Learned estimates of DFT results for materials that may not exist.

* HfSiS/1L-ZrS$_{3}$ junction: ML-r²SCAN+rVV10 unrelaxed work of separation W$_{sep}$ 0.31 J m-2